crystal & functional & remark & work of separation [J/m²] \\
\hline
P63/mmc Hf2S(0001) on I-43d Y2C3(110) & ML-r²SCAN+rVV10 & this method failed a lab check & 3.1 \\
TeO₂ (100)/InP (110) stack & ML-r²SCAN+rVV10 & this method failed a lab check & 0.6 \\
BaO (100)/BaSnO₃ (110) stack & ML-r²SCAN+rVV10 & this method failed a lab check & 0.6 \\
P42/mnm CrO2(101) on Pnma IrGe(001), fit 4 & ML-r²SCAN+rVV10 & this method failed a lab check & 1.8 \\
Ia-3 Sc2O3(110) on P21/c As2Se3(010) & ML-r²SCAN+rVV10 & this method failed a lab check & 0.4 \\
MoP (101̄1)/OsP₂ (010) stack & ML-r²SCAN+rVV10 & this method failed a lab check & 2.9 \\
NiB (010)/t-ZrO₂ (101) stack & ML-r²SCAN+rVV10 & this method failed a lab check & 1.1 \\
Fm-3m Pt(111) on Fm-3m PbS(110) & ML-r²SCAN+rVV10 & this method failed a lab check & 1.7 \\